Surrogate-model predictions

Task: estimate the ML-estimated HSE06 hybrid DFT result for the Be–Sn complex (Be_Si–Sn_Si) in 3C-silicon carbide (remark: shallow levels aren't counted).
Answer: (1-/2-) double acceptor level above the valence band 1.31 eV

Task: estimate the ML-estimated HSE06 hybrid DFT result for the Lu–Sc complex (Lu_Al–Sc_Al) in wurtzite aluminum nitride (space group P63mc) (remark: shallow levels aren't counted).
Answer: (0/1-) acceptor level above the valence band 5.42 eV

Q: What does ML-HSE06 hybrid DFT give for the As–Be complex (As_Si–Be_Si) in alpha-quartz silicon dioxide (remark: shallow levels aren't counted)?
A: The (0/1-) acceptor level above the valence band is 2 eV.

Task: estimate the ML-estimated HSE06 hybrid DFT result for the B–C complex (B_Zr–C_Zr) in monoclinic zirconium dioxide (space group P21/c) (remark: shallow levels aren't counted).
Answer: (1+/0) donor level above the valence band 1 eV

Task: estimate the surrogate HSE06 hybrid DFT result for the F–Si complex (F_O–Si_Hf) in monoclinic ordered Hf0.5Zr0.5O2 (space group Pc) (modeled as an ordered alloy) (remark: shallow levels aren't counted).
Answer: (3-/5-) transition level above the valence band 5.42 eV

Task: estimate the surrogate HSE06 hybrid DFT result for the Sn–Te complex (Sn_Ge–Te_O) in alpha-quartz germania (remark: shallow levels aren't counted).
Answer: (2+/1+) double donor level above the valence band 1.32 eV

Task: estimate the estimated HSE06 hybrid DFT result for the Te–Fe complex (Te_Si–Fe_i) in silicon-I (remark: shallow levels aren't counted).
Answer: (2+/1+) double donor level above the valence band 0.56 eV

Task: estimate the estimated HSE06 hybrid DFT result for the Cl–Mo complex (Cl_S–Mo_i) in molybdenite (molybdenum disulphide) (space group P63/mmc) (remark: shallow levels aren't counted).
Answer: (2+/1+) double donor level above the valence band 0.38 eV

Task: estimate the ML-HSE06 hybrid DFT result for the Fe–Ti complex (Fe_Hf–Ti_Hf) in monoclinic hafnia (space group P21/c) (remark: shallow levels aren't counted).
Answer: (2-/3-) triple acceptor level above the valence band 4.26 eV

Task: estimate the ML-estimated HSE06 hybrid DFT result for the C–Sc complex (C_O–Sc_Al) in α-aluminum oxide (space group R-3c) (remark: shallow levels aren't counted).
Answer: (4+/3+) transition level above the valence band 1.57 eV

Q: What does ML-HSE06 hybrid DFT give for the C–Li complex (C_B–Li_i) in h-boron nitride (remark: shallow levels aren't counted)?
A: The (2+/1+) double donor level above the valence band is 2.16 eV.

Q: What does estimated HSE06 hybrid DFT give for the I–Co complex (I_O–Co_i) in cubic yttria (remark: shallow levels aren't counted)?
A: The (2+/1+) double donor level above the valence band is 3.92 eV.

Task: estimate the ML-predicted HSE06 hybrid DFT result for the Al–S complex (Al_Ti–S_O) in anatase (titania) (remark: shallow levels aren't counted).
Answer: (1+/1-) transition level above the valence band 2.39 eV

Q: What does ML-predicted HSE06 hybrid DFT give for the Mo–Li complex (Mo_Ga–Li_i) in β-gallium(III) oxide (space group C2/m) (remark: shallow levels aren't counted)?
A: The (2+/1+) double donor level above the valence band is 2.72 eV.

Task: estimate the ML-predicted HSE06 hybrid DFT result for the Co–N complex (Co_i–N_i) in rhombohedral LAO (remark: shallow levels aren't counted).
Answer: (5+/4+) transition level above the valence band 0.49 eV

Task: estimate the ML-predicted HSE06 hybrid DFT result for the Ge–Be complex (Ge_Si–Be_i) in β-silicon nitride (space group P63/m) (remark: shallow levels aren't counted).
Answer: (0/2-) transition level above the valence band 4.97 eV

Q: What does estimated HSE06 hybrid DFT give for C on Sn's site next to a vacancy of Sn in rutile SnO2 (space group P42/mnm) (remark: shallow levels aren't counted)?
A: The (2+/1+) double donor level above the valence band is 0.41 eV.

Task: estimate the estimated HSE06 hybrid DFT result for the Cu–Li complex (Cu_Ga–Li_i) in zincblende gallium antimonide (remark: shallow levels aren't counted).
Answer: (0/1-) acceptor level above the valence band 0 eV

Q: What does ML-predicted HSE06 hybrid DFT give for the Cu–O complex (Cu_Ga–O_N) in wurtzite gallium(III) nitride (remark: shallow levels aren't counted)?
A: The (0/1-) acceptor level above the valence band is 1.2 eV.

Q: What does ML-predicted HSE06 hybrid DFT give for Te on Ge's site next to interstitial K in diamond-cubic Ge (space group Fd-3m) (remark: shallow levels aren't counted)?
A: The (3+/1+) transition level above the valence band is 0.47 eV.

Task: estimate the ML-HSE06 hybrid DFT result for the Si–Zn complex (Si_C–Zn_C) in cubic C (carbon) (space group Fd-3m) (remark: shallow levels aren't counted).
Answer: (1-/2-) double acceptor level above the valence band 4.33 eV

Task: estimate the ML-predicted HSE06 hybrid DFT result for C on W's site next to Fe on W's site in 2H-WSe2 (space group P63/mmc) (remark: shallow levels aren't counted).
Answer: (1-/2-) double acceptor level above the valence band 1.13 eV